Estimates from a network trained on simulations for materials that may not exist (not calculations)

[ML-r2SCAN meta-GGA] cubic LuPd2 [Fd-3m, #227]: CIELAB lightness L* = 81.3
[ML-r²SCAN+rVV10] triclinic C2H13NO12Se2Sr [P-1, #2]: valence band DOS mass = 13.7 m0
[ML-r2SCAN meta-GGA] cubic Ba15Sr5Ir12O48 [Pm-3m, #221]: energy of the lowest non-ferromagnetic order relative to the ferromagnetic state = -2 meV per magnetic atom
[ML-r²SCAN shifted to the HSE06 gap] monoclinic BaTaVWO8 [C2/m, #12]: lowest photon energy with direct absorption coefficient α_dir ≥ 10 μm⁻¹ = 3.95 eV